Machine-learning estimates, not calculations

According to surrogate HSE06, W$_{Ga}$-As$_{Ga}$ in As1 Ga1 (remark: shallow levels aren't counted) has a double donor level (2+/+) above E$_{v}$ of 0.51 eV.

According to ML-HSE06, Pd migration by the interstitial mechanism in BN (F-43m) (zinc-blende, charge +1) has a migration barrier of 1.09 eV.

At the ML-estimated HSE06 level, O$_{i}$-Nb$_{Si}$ in α-quartz SiO$_{2}$ shows a binding energy E$_{b}$ for neutral pair from neutral constituents (positive if bound) of 2.94 eV.

According to ML-estimated HSE06, Fe$_{i}$-Sc$_{Hf}$ in ordered Hf$_{0.5}$Zr$_{0.5}$O$_{2}$ (No. 7) (an ordered alloy) (remark: shallow levels aren't counted) has an acceptor ionization energy (0/-) of 3.88 eV.

At the surrogate HSE06 level, migration of the tungsten interstitial in In1 P1 (charge state +2) shows a migration barrier of 1.35 eV.

According to surrogate HSE06, Zr$_{Al}$-Ti$_{Al}$ in Al1 As1 has a binding energy E$_{b}$ for Ti$_{Al}$ (q = 0) + Zr$_{Al}$ (q = +1) ⇌ (Ti$_{Al}$-Zr$_{Al}$) (q = +1) (positive if bound) of 0.16 eV.

According to ML-predicted HSE06, Hf$_{Zr}$-Ba$_{Zr}$ in monoclinic ZrO$_{2}$ (No. 14) (remark: shallow levels aren't counted) has a transition level (0/2-) above E$_{v}$ of 1.59 eV.

According to surrogate r²SCAN, migration of the germanium interstitial in Te1 Zn1 (charge state +2) has a migration barrier of 0.9 eV.

At the surrogate HSE06 level, Cr$_{i}$-Ti$_{Ga}$ in Ga1 In1 O4 Zn1 (No. 10) (an ordered alloy) (remark: shallow levels aren't counted) shows a triple donor level (3+/2+) above E$_{v}$ of 1.63 eV.

According to ML-predicted HSE06, Ti$_{Si}$-Fe$_{Hf}$ in zircon-type HfSiO$_{4}$ has a binding energy E$_{b}$ for Fe$_{Hf}$ (q = -1) + Ti$_{Si}$ (q = 0) ⇌ (Fe$_{Hf}$-Ti$_{Si}$) (q = -1) (positive if bound) of 0.32 eV.

According to ML-predicted HSE06, Ni$_{i}$-Mo$_{Hf}$ in ferroelectric orthorhombic HfO$_{2}$ (remark: shallow levels aren't counted) has a transition level (4+/3+) below E$_{c}$ of 4.1 eV.

According to estimated HSE06, H$_{i}$-In$_{Al}$ in Al1 N1 has a binding energy E$_{b}$ for Fermi level at the valence band maximum (positive if bound) of 0.16 eV.

According to ML-HSE06, Mg$_{Si}$-As$_{Si}$ in 4H-SiC (No. 186) has a binding energy E$_{b}$ for As$_{Si}$ (q = +1) + Mg$_{Si}$ (q = -2) ⇌ (As$_{Si}$-Mg$_{Si}$) (q = -1) (positive if bound) of 0.9 eV.

According to ML-HSE06, F$_{i}$-C$_{Ga}$ in Ga1 N1 has a binding energy E$_{b}$ for neutral pair from neutral constituents (positive if bound) of 4.01 eV.

According to ML-predicted HSE06, interstitial H next to interstitial Li in MgO (Fm-3m) has a binding energy E$_{b}$ for neutral pair from neutral constituents (positive if bound) of 3.26 eV.

At the ML-predicted HSE06 level, H$_{i}$-Cr$_{i}$ in diamond (C) shows a binding energy E$_{b}$ for neutral pair from neutral constituents (positive if bound) of 3.53 eV.

According to ML-estimated HSE06, C$_{i}$-O$_{Ge}$ in Ge (remark: shallow levels aren't counted) has a donor level (+/0) above E$_{v}$ of 0.12 eV.

At the ML-HSE06 level, Na on In's site next to Ti on In's site in bixbyite In2O3 (Ia-3) shows a binding energy E$_{b}$ for Na$_{In}$ (q = -2) + Ti$_{In}$ (q = +1) ⇌ (Na$_{In}$-Ti$_{In}$) (q = -1) (positive if bound) of 1.05 eV.

At the surrogate HSE06 level, migration of the As$_{Al}$–V$_{Al}$ pair in Al2 O3 (No. 167) (corundum, charge state -1) shows a migration barrier of 2.59 eV.

According to ML-HSE06, V$_{Te}$-F$_{Te}$ in Cd1 Te1 has a binding energy E$_{b}$ for Fermi level at the valence band maximum (positive if bound) of -0.13 eV.

At the ML-predicted HSE06 level, Co$_{i}$-C$_{O}$ in O1 Zn1 shows a binding energy E$_{b}$ for neutral pair from neutral constituents (positive if bound) of 1.74 eV.

At the estimated HSE06 level, Ti$_{W}$-Cl$_{Se}$ in 2H-WSe$_{2}$ (No. 194) (remark: shallow levels aren't counted) shows an acceptor ionization energy (0/-) of 0.25 eV.

According to ML-HSE06, O$_{i}$-La$_{Si}$ in β-Si$_{3}$N$_{4}$ (No. 176) has a binding energy E$_{b}$ for La$_{Si}$ (q = 0) + O$_{i}$ (q = 0) ⇌ (La$_{Si}$-O$_{i}$) (q = 0) (positive if bound) of 1.34 eV.

According to ML-estimated HSE06, Bi on Si's site next to interstitial Li in diamond cubic Si (Fd-3m) has a binding energy E$_{b}$ for Bi$_{Si}$ (q = +1) + Li$_{i}$ (q = +1) ⇌ (Bi$_{Si}$-Li$_{i}$) (q = +2) (positive if bound) of -0.36 eV.